Ta2Ni2InSb (Pm) by ML-r2SCAN shifted to the HSE06 gap+SOC → n at 589 nm 4.93
Sc3Mg3Rh2Cu (P-62m) by ML-r2SCAN meta-GGA → average volume per atom 18.3 Å^3/atom
BiLu3O6 (Ia-3), at 300 K by ML-r2SCAN meta-GGA → percentage contribution of four-phonon processes to the scattering of heat-carrying phonons 5.9
CdGaIO6 (P-31c) by ML-HSE06 hybrid DFT → predicted direct gap Eg^dir 3.53 eV
CdCs2F2I2 (I4/mmm) by ML-r2SCAN meta-GGA → electronic band gap at the r2SCAN level without SOC 3.11 eV
rhombohedral diyttrium carbide (10-14)/cubic beryllium sulfide (110) interface by ML-r2SCAN+rVV10 → interfacial dipole -1.34 eV
IrSnTe (P2_1/c) by ML-r2SCAN shifted to the HSE06 gap → n at 589 nm 4.80
BaSr2(CO3)2F2 (Cmcm), at 300 K by ML-r2SCAN meta-GGA → median free path of the heat carriers 13.2 nm
Ag6BaGe2Te12Tl3 (I4mm) by ML-r2SCAN+rVV10 → density of states at the Fermi level with spin-orbit coupling 0.258 per eV per atom
Na2Nb2O21P6 (P6_3/m) by ML-r2SCAN meta-GGA → D_calc 2.87 g cm⁻³
O6SnSr2Ti (R3) by ML-HSE06 hybrid DFT → Δn 0.015
CoNbTc (P3m1) by ML-r2SCAN meta-GGA → total DOS at the Fermi energy 0.67 per eV per atom